Output of a DFT surrogate for materials that may not exist.

## Cs6Bi5CO10 [C2/m], (0 1 0) face, from the bulk band edges
ML-HSE06 results
ionization energy: 3.32 eV

## BaLa2CoO5 [Immm], (010) surface, from the bulk band edges
ML-HSE06 results
ionization energy: 5.22 eV

## Ga3BO6 [R-3], (0001) face, from the bulk band edges
ML-HSE06 results
ionization energy: 7.83 eV

## ordered Sn0.25Ge0.5Si0.25 [I-42d], (1 0 1) face, from the bulk band edges
ML-HSE06 results
ionization energy: 4.52 eV

## KOH·4H2O [P21/c], (1 0 0) face, from the bulk band edges
ML-HSE06 results
ionization energy: 6.55 eV

## Nd2NiO4 [I4/mmm], (1 1 0) face, from the bulk band edges
ML-r2SCAN results
remark: 4f levels left out
ionization energy: 4.96 eV

## Fe2(SO4)3 [R-3], (01-12) surface, from the bulk band edges
ML-HSE06 results
ionization energy: 10.17 eV

## BGaP2 [I-42d], (101) surface, from the bulk band edges
ML-r2SCAN results
ionization energy: 5.11 eV

## YAuSnSeS2 [Cmcm], (1 1 0) face, from the bulk band edges
ML-HSE06 results
ionization energy: 5.19 eV

## NiV2O5 [C2/c], (1 0 0) face, from the bulk band edges
ML-r²SCAN+U results
ionization energy: 5.51 eV

## Mg5O8 [C2/m], (1 0 0) face, from the bulk band edges
ML-HSE06 results
ionization energy: 6.63 eV

## RbCa5O7(OH)2·H2O [P21/c], (0 0 1) face, from the bulk band edges
ML-HSE06 results
ionization energy: 4.24 eV

## tetraiodosilane [Pbcn], (0 0 1) face, from the bulk band edges
ML-HSE06 results
ionization energy: 6.86 eV

## Pr4N2Se3 [Pnma], (0 1 1) face, from the bulk band edges
ML-r²SCAN+rVV10 results
remark: 4f levels left out
ionization energy: 4.75 eV

## NiGdO(PO4) [Pnma], (0 1 0) face, from the bulk band edges
ML-r²SCAN+U results
ionization energy: 6.73 eV

## Rb4CdCl6 [R-3c], (11-20) surface, from the bulk band edges
ML-HSE06 results
ionization energy: 6.68 eV